## Er2NpO6 (P42/mnm, tetragonal), Er_Np + Np_Er antisite pair, charge: 0
ML-r2SCAN+U results
formation energy of a pair of neighbouring anti-site defects: 2.0 eV

## MgHf5Co6 (Immm, orthorhombic)
ML-DFT (r2SCAN) results
intrinsic resistivity at 300 K: 21 μΩ cm

## Mg8Zn2In (Immm, orthorhombic)
ML-r2SCAN+D4, from the Fermi surface results
mean plasma frequency: 5.8 eV

## Ca10V6O25 (P-3, trigonal)
ML-DFT (r2SCAN) results
hole effective mass m_p*: 17 m_0

## Ba5In12Si8Ag10Ir5 (P4mm, tetragonal)
ML-DFT (r2SCAN) results
G: 33 GPa

## amorphous Al20.8Mg11.8Si8.1O59.3
ML-DFT (r2SCAN) results
remark: a learned potential made the glass
ΔE_form: -3.0 eV/atom

## SnSbS2F (P-1, triclinic)
ML-hybrid DFT (HSE06) results
predicted bandgap energy: 1.6 eV

## CoMnSe3 (P6322, hexagonal)
ML-r2SCAN+rVV10 results
bulk modulus: 72 GPa

## BePd6Ge4 (P-6m2, hexagonal), (10-13) surface
ML-RPBE results
ΔE_CH3* (RPBE): 0.6 eV

## Na2CoSbSe4 (I-4), (121) surface
ML-DFT (r2SCAN) results
E_vac − E_VBM: 5.0 eV

## selenium(VI) fluoride (SeF6) (P-3m1, trigonal)
ML-DFT (r2SCAN) results
high-frequency dielectric constant ε_∞ (r2SCAN): 2.0

## BaZn4Sc2O8 (P2/m, monoclinic)
ML-DFT (r2SCAN) results
hole effective mass m_p*: 2.0 m_0